Surrogate-model predictions for real and hypothetical materials (not simulated directly):

Q: What does ML-DFT (r2SCAN) give for the (100) surface of Cu7Ge (P21/m)?
A: The work function is 4.69 eV.

Task: estimate the ML-r2SCAN+rVV10 result for a single copper impurity atom in P (Cmce).
Answer: heat of solution from its element 0.99 eV